Every entry in this file is a machine-learned estimate of what the listed functional would return, not a calculated or measured result. Some random noise has been added.

With ML-estimated r²SCAN+rVV10, the impurity-modified work of separation for the Ta(110)/LiYF$_{4}$(101) (scheelite structure) interface after the addition of 4.4 atoms/nm² of nitrogen (remark: this method failed a lab check: a work of adhesion's change between two substrates) is 0.6 J m⁻².
Modelling the Rh(111)/Li$_{2}$O(111) (antifluorite structure) junction incorporating 7.4 atoms/nm² of sulfur (remark: this method failed a lab check: a work of adhesion's change between two substrates) with ML-estimated r²SCAN+rVV10, one finds that the relaxed film-substrate work of separation is 0.5 J m⁻².
Estimated relaxed adhesion energy (work per area to split the interface, minimized over which surface keeps the impurity) for a layer of Mo(110) on a substrate of SrO-terminated SrTiO$_{3}$(001) (cubic perovskite structure) with sulfur at a coverage of 0.56 ML sandwiched between them (remark: not checked against measurements) (ML-estimated DFT (r2SCAN)): about 0.5 J m⁻².
ML-estimated r²SCAN+rVV10 | the Zn(0001)/TiSi$_{2}$(001) (C49 structure) stack with 3/4 ML of aluminum between the layers (remark: this method has passed no lab check, and failed one on pairs that react) | interfacial work of separation | about 1.5 J m⁻²
The ML-estimated DFT (r2SCAN) result for the work of separation (relaxed separated slabs minus the joined interface, per unit area, with the impurity on its preferred side) of a film of Ba(110) on Ta$_{2}$Si(112) (CuAl2 structure) with sulfur impurities at 9.5e14 cm⁻² at the interface (remark: not checked against measurements) is about 1.2 J m⁻².
